Neural-network predictions for real and hypothetical materials (not simulated directly).

With ML-HSE06, we obtain for amorphous Se₁₆S₈₄ (remark: a learned potential made the glass) a predicted band gap (tail states excluded) of 3.1 eV.
Calculations on Mg₃Mn₆Nb₃Ag₂Hg (space group P4/mmm, #123) with ML-r2SCAN+rVV10 yield a predicted bandgap energy of 0.0 eV.
With ML-r2SCAN+rVV10, we obtain for Hf₃Ga₂ (space group R-3m, #166) a predicted bandgap energy of 0.0 eV.
With ML-r2SCAN and r2SCAN+rVV10, we obtain for TlAgUS3 (space group Cmcm) a static εr of 20.
With ML-r²SCAN, we obtain for largely disordered Ru3Lu on amorphous HfO2 with 7 O/nm² between them (remark: a learned potential made the glass; this method failed a lab check) an effective metal work function of 4.5 eV.
With ML-r2SCAN+rVV10 with HSE06 band edges, we obtain for a cubic SrN₂O₆ (111)/rhombohedral Bi₂Te₂Se (0001) stack a valence band offset ΔEv (positive if lower in Bi₂Te₂Se) of -4.5 eV.
With ML-r2SCAN+rVV10, we obtain for AuGaTe₂ (space group P4₂/mbc, #135) a bulk modulus B0 of 30 GPa.
With ML-r2SCAN+rVV10 with HSE06 band edges, we obtain for zircon-type HfSiO₄ (100) covered by tetragonal CuAl₂ (101) (remark: this method failed a lab check) an n-type Schottky barrier of 2.1 eV.
With ML-r²SCAN, we obtain for the (13-1) surface plane of Ti₁₂Nb₃MoN₂₀ (space group Cm, #8) a C adsorption energy (r2SCAN) of 3.0 eV.
Calculations on GdYScSbO₇ (space group Imma, #74) with ML-r²SCAN yield a predicted bandgap energy of 3.8 eV.
With ML-r²SCAN, we obtain for the (210) surface plane of Mo₆GaGe (space group Pm-3, #200) a surface energy σ of 2.8 J/m2.
Calculations on Be in Cu at 750 K with ML-r²SCAN yield a ΔG_seg at grain boundaries of -0.4 eV.
Calculations on Zn₄SbAsI₂ (space group I-42m, #121) with ML-r2SCAN+rVV10 yield an effective mass of electrons of 0.14 m0.
Calculations on Ba3Cu2Ag18F39 (space group Pm-3) with ML-r²SCAN (remark: without LO-TO splitting) yield a top zone-centre optical mode of 453 cm^-1.
Calculations on the LaScO₃/SrSn₀.₇₅Zr₀.₂₅O₃ heterojunction, strained to PbHf₀.₅Ti₀.₅O₃ (001) with an ML model of a dielectric-dependent hybrid+SOC (remark: this method failed a lab check) yield a valence band offset ΔEv (positive if lower in SrZr₀.₂₅Sn₀.₇₅O₃) of 0.7 eV.
Calculations on amorphous Co₇₅Lu₁₃Hf₁₂ with ML-r²SCAN (remark: a learned potential made the glass; the modulus is about 15% above a fully relaxed glass's) yield a modulus of elasticity in tension of 121 GPa.
With ML-HSE06 with spin-orbit coupling where it matters, over all directions, we obtain for C6H4N2O7U (space group C2) (carriers: electrons) an effective mass of electrons of 25 m0.
Calculations on Zr2Ge (space group Pnma) with ML-PBEsol yield an elastic shear modulus of 61 GPa.
With ML-r²SCAN, we obtain for Cu₄HgFeSn₂S₈ (space group P-1, #2) (remark: without LO-TO splitting) a top zone-centre optical mode of 345 cm^-1.
With ML-r²SCAN, we obtain for Th₂Se₃F₂ (space group R3m, #160) a predicted bandgap energy of 1.9 eV.
With ML-r²SCAN, we obtain for NaSr₂ReN₄ (space group P2₁/m, #11) an ε∞ (r2SCAN) of 4.5.
With ML-r2SCAN+rVV10, we obtain for hexagonal AlN (10-10) grown on orthorhombic RbO (011) (remark: this method failed a lab check) a work of separation per unit area of 0.4 J/m2.
With ML-r²SCAN, we obtain for amorphous Si52Al48 oxynitride with 39% N (remark: a learned potential made the glass) an energy of formation of -2.2 eV atom⁻¹.
Calculations on CuMg2GaS4 (space group Pmn21) (at 300 K) with ML-r2SCAN+rVV10 yield a phonon thermal conductivity of the isotopically pure crystal of 6 W m⁻¹ K⁻¹.
Calculations on Be₄B on a GaN (0001) substrate with ML-r2SCAN with HSE06 band edges (remark: this method failed a lab check) yield an n-type Schottky barrier of 0.3 eV.
With ML-HSE06, we obtain for the (10-2) surface plane of Be₂P₁₇N (space group P2₁/m, #11) (from the bulk band edges) an ionization energy of 5.6 eV.
With ML-r2SCAN+rVV10 with HSE06 band edges, we obtain for a cubic GaP (110)/cubic RbF (100) stack a valence band offset ΔEv (positive if lower in RbF) of 2.6 eV.
Calculations on the (10-14) surface plane of dolomite-type MgSn(BO₃)₂ with an ML model of the study of adsorption in HSE06 (starting from r2SCAN's structures) yield an energy of adsorption of OH from the Heyd–Scuseria–Ernzerhof (HSE06) functional of 1.8 eV.
Calculations on AgCd₂AlS₄ (space group Pmn2₁, #31) with ML-HSE06+D3 yield a predicted bandgap energy of 2.7 eV.
With ML-r2SCAN+rVV10, we obtain for Co (0001) bonded to Sn-ended Ti₂SnC (0001) (remark: this method failed a lab check) an interface separation energy of 3.0 J/m2.
Calculations on hexagonal TmMnO₃ (space group P6₃cm, #185) with ML-PBEsol+U (remark: without LO-TO splitting) yield a top zone-centre optical mode of 711 cm^-1.
Calculations on TmVZn₆ (space group Cm, #8) with ML-r²SCAN yield a bulk resistivity at room temperature of 58 μΩ cm.